Machine-learning estimates, not calculations

## zircon-type hafnium(IV) silicate, tungsten replacing hafnium complexed with phosphorus replacing silicon
ML-predicted DFT-HSE06 results
remark: shallow levels aren't counted
(4-/5-) CTL above the VBM: 7.1 eV

## cuprite (red copper oxide), hafnium replacing copper complexed with carbon replacing oxygen
estimated DFT-HSE06 results
remark: shallow levels aren't counted
(+/0) CTL above the VBM: 0.24 eV

## cubic boron monoarsenide, boron vacancy complexed with aluminum replacing boron
surrogate DFT-HSE06 results
remark: shallow levels aren't counted
(2-/3-) CTL above the VBM: 1.62 eV

## h-boron nitride, niobium replacing boron complexed with carbon replacing boron
ML-predicted DFT-HSE06 results
remark: shallow levels aren't counted
(2+/+) CTL above the VBM: 1.69 eV

## 3C-SiC (F-43m), Cl on C's site next to N on C's site
estimated DFT-HSE06 results
remark: shallow levels aren't counted
(+/0) CTL above the VBM: 2.09 eV

## zinc-blende ZnSe (#216), nitrogen interstitial defect complexed with an iron interstitial defect
surrogate DFT-HSE06 results
remark: shallow levels aren't counted
(+/0) CTL above the VBM: 1.2 eV

## anatase (titanium(IV) oxide), tin replacing titanium complexed with silver replacing titanium
ML-estimated DFT-HSE06 results
remark: shallow levels aren't counted
(0/-) CTL above the VBM: 1.16 eV

## wurtzite ZnO (P63mc), Si on Zn's site next to interstitial Fe
estimated DFT-HSE06 results
remark: shallow levels aren't counted
(4+/3+) CTL above the VBM: 0.63 eV